# Learned estimates of DFT results for real and hypothetical materials (not first-principles results)

With ML-r2SCAN+U, with HSE06's ε∞, we obtain for CrReO$_{4}$ [P-1] a total (electronic + ionic) dielectric constant of 17.0. Calculations on P$_{3}$S$_{5}$ [Pmmn] with ML-r2SCAN meta-GGA yield a K$_{0}$ of 9.3 GPa. Calculations on Al$_{2}$SbP [I-42d] with ML-r2SCAN+rVV10 yield a predicted energy band gap of 1.50 eV. Calculations on bilayer NaHf$_{2}$O$_{4}$(OH) with ML-r2SCAN+rVV10 (remark: this method failed a lab check) yield a work of separation of 0.580 J m⁻². Calculations on BaMgGe [Pnma] with ML-r2SCAN meta-GGA yield a hole eff. mass of 0.38 m₀. With ML-r2SCAN+rVV10, we obtain for LiTl$_{3}$In$_{6}$Se$_{11}$ [P3m1] an electron effective mass of 0.34 m₀. Calculations on MnPt [C2] with ML-r2SCAN meta-GGA yield a K$_{0}$ of 174 GPa. Calculations on MnIr$_{6}$AlB [F-43m] with ML-r2SCAN meta-GGA yield a shear modulus of 140 GPa. With ML-r2SCAN+U, we obtain for BaCo$_{4}$F$_{12}$ [C2/m] (remark: without LO-TO splitting) an ω$_{max}$(Γ) of 578 cm-1. With ML-r2SCAN+U+rVV10, we obtain for K$_{7}$CdFe$_{4}$SnCl$_{23}$ [Cmc2$_{1}$] a hole eff. mass of 8.5 m₀. With ML-r2SCAN meta-GGA, we obtain for Ba$_{2}$MgAlSi$_{2}$H$_{5}$(10-1) surface [P2$_{1}$/c] an E$_{vac}$ − E$_{VBM}$ of 3.34 eV. With ML-r2SCAN+rVV10 with HSE06 band edges, we obtain for the monolayer MoSSe (S side down)/PtTe interface (remark: this method failed a lab check) a Schottky barrier Φ$_{n}$ of 0.55 eV. With ML-HSE06 hybrid DFT, we obtain for Cs$_{2}$ZnTe$_{4}$As$_{3}$ [P4/nnc] a predicted energy band gap of 1.33 eV. Calculations on InAg$_{4}$ [I4/m] with ML-r2SCAN+rVV10 yield a K$_{0}$ of 101 GPa. With ML-r2SCAN+rVV10, we obtain for zircon-type CaCrO$_{4}$(110) with a cubic LaMg(100) overlayer (remark: this method failed a lab check) a work of separation of 3.49 J m⁻². With ML-r2SCAN meta-GGA, we obtain for Si$_{2}$PtAg$_{2}$Au$_{2}$ [C2/m] a bare plasma frequency ω$_{pl}$ of 5.27 eV. With ML-r2SCAN meta-GGA, we obtain for Sr2Zn6Ge3 [P-62m] a predicted energy band gap of 0.00 eV. Calculations on gadolinium substituting for sodium ($\mathrm{Gd_{Na}}$) in Na$_{2}$AuSb [Cmcm] with ML-r2SCAN+rVV10 with HSE06 band edges (remark: further charges may be stable; 4f levels left out) yield a trap level E$_{t}$ − E$_{v}$ (+/0) of 0.65 eV. With ML-r2SCAN meta-GGA, we obtain for ScZrCa2 [R-3m] a K$_{0}$ of 32.2 GPa. With ML-r2SCAN meta-GGA, we obtain for a single Ir ↔ Ti site swap in TiIr$_{3}$ [Pm-3m] (charge: 0) an antisite pair formation energy (nearby sites) of 2.40 eV. Calculations on Ba2NdRuO6 [P21/c] with ML-r2SCAN and HSE06 yield a total (electronic + ionic) dielectric constant of 27.0. With ML-r2SCAN meta-GGA, we obtain for the (010) surface of CuPd3O6 [Cmmm] a specific surface energy of 1.25 J m⁻². With ML-PBEsol+SOC, we obtain for Hf3NiBSeS4 [P4mm] an electrical resistivity at 300 K of 36.2 uOhm cm. Calculations on DyHf3Cu7AgIr2 [Pmma] with ML-r2SCAN meta-GGA yield a K$_{0}$ of 150 GPa.